# Output of a DFT surrogate for known or invented materials (not first-principles results)

ML-r2SCAN+rVV10 gives P21/c Mg3P2O8(011) on C2/c MgGeO3(110) (remark: this method failed a lab check) an interfacial work of separation of 0.8 J m-2.
ML-r2SCAN+rVV10 predicts that OsAs<sub>2</sub> (010) [Pnnm] on a ThPdSb (110) [F-43m] substrate (remark: this method failed a lab check) has an interfacial work of separation of 2.0 J m-2.
ML-r2SCAN+rVV10 gives P4/mmm TiAl(001) on I-42m Ag2ZnSnS4(001) (remark: this method failed a lab check) an interfacial work of separation of 3.7 J m-2.
ML-r2SCAN+rVV10 gives NaCl (110) [Fm-3m] on a CuInS<sub>2</sub> (101) [I-42d] substrate, lattice match 2 (remark: this method failed a lab check) an interfacial work of separation of 0.5 J m-2.
ML-r2SCAN+rVV10 predicts that TlBr (110) [Pm-3m] on a NbP (001) [I4<sub>1</sub>md] substrate (remark: this method failed a lab check) has an interfacial work of separation of 1.9 J m-2.
ML-r2SCAN+rVV10 predicts that AlGaN<sub>2</sub> (010) [Pmc2<sub>1</sub>] [wurtzite (10-10)] on a Ge (110) [Fd-3m] substrate, lattice match 2 (remark: this method failed a lab check) has an interfacial work of separation of 1.8 J m-2.
ML-r2SCAN+rVV10 predicts that P6322 BaAl2O4(0001) on F-43m SiC(110) (remark: this method failed a lab check) has an interfacial work of separation of 2.4 J m-2.
ML-r2SCAN+rVV10 predicts that Nb<sub>2</sub>Se<sub>3</sub> (10-1) [P2<sub>1</sub>/m] on a BaAgSb (0001) [P6<sub>3</sub>/mmc] substrate (remark: this method failed a lab check) has an interfacial work of separation of 0.7 J m-2.
ML-r2SCAN+rVV10 predicts that F-43m InSb(110) on Pnma Mg2SiO4(100) (remark: this method failed a lab check) has an interfacial work of separation of 0.5 J m-2.
ML-r2SCAN+rVV10 predicts that ScNi<sub>2</sub> (111) [Fd-3m] on an YMg (100) [Pm-3m] substrate, lattice match 3 (remark: this method failed a lab check) has an interfacial work of separation of 3.2 J m-2.
ML-r2SCAN+rVV10 gives BiGaO<sub>3</sub> (001) [Pcca] on a CuGaS<sub>2</sub> (103) [I-42d] substrate (remark: this method failed a lab check) an interfacial work of separation of 1.1 J m-2.
ML-r2SCAN+rVV10 gives InGaO<sub>3</sub> (0001) [P6<sub>3</sub>/mmc] on a BaSnO<sub>3</sub> (100) [Pm-3m] substrate (remark: this method failed a lab check) an interfacial work of separation of 1.5 J m-2.
ML-r2SCAN+rVV10 gives SiO<sub>2</sub> (001) [I-42d] on an Al<sub>5</sub>C<sub>3</sub>N (0001) [P6<sub>3</sub>/mmc] substrate (remark: this method failed a lab check) an interfacial work of separation of 1.5 J m-2.
ML-r2SCAN+rVV10 predicts that MoSe<sub>2</sub> (0001) [P6<sub>3</sub>/mmc] on an OsP<sub>2</sub> (010) [Pnnm] substrate (remark: this method failed a lab check) has an interfacial work of separation of 0.4 J m-2.
ML-r2SCAN+rVV10 gives C (100) [Fd-3m] on an AgAlSe<sub>2</sub> (101) [I-42d] substrate (remark: this method failed a lab check) an interfacial work of separation of 1.6 J m-2.
ML-r2SCAN+rVV10 predicts that KCl (100) [Fm-3m] on a CuScO<sub>2</sub> (10-10) [P6<sub>3</sub>/mmc] substrate (remark: this method failed a lab check) has an interfacial work of separation of 0.4 J m-2.